Machine-learning estimates, not calculations

Ta2C(0001) [P-3m1]/MgS(100) [Fm-3m] | surrogate r²SCAN+rVV10 (remark: this method failed a lab check: work of separation) | work per unit area to separate the interface into two free surfaces: 1.7 J/m2
Pb(111) [Fm-3m]/CoSn(0001) [P6/mmm] | surrogate r²SCAN+rVV10 | work per unit area to separate the interface into two free surfaces: 2 J/m2
ZnSe(110) [F-43m]/CoCr2O4(110) [Fd-3m] | surrogate r²SCAN+rVV10 | work per unit area to separate the interface into two free surfaces: 1.1 J/m2
ThNiSn(110) [F-43m]/CaSnO3(10-14) [R-3] | surrogate r²SCAN+rVV10 | work per unit area to separate the interface into two free surfaces: 2.2 J/m2
SrCaGe(001) [Pnma]/Sr2Ge(001) [Pnma] | surrogate r²SCAN+rVV10 | work per unit area to separate the interface into two free surfaces: 1.4 J/m2
LaSn3(111) [Pm-3m]/Rh2P(111) [Fm-3m] | surrogate r²SCAN+rVV10 | work per unit area to separate the interface into two free surfaces: 2.4 J/m2
Pm-3m LuMg(100) on P63/mcm Ta5N6(10-10) | surrogate r²SCAN+rVV10 | work per unit area to separate the interface into two free surfaces: 5 J/m2
I4/mmm Gd2BiO2(001) on Pnma BaCeO3(010) | surrogate r²SCAN+rVV10 (remark: this method failed a lab check: work of separation) | work per unit area to separate the interface into two free surfaces: 2.2 J/m2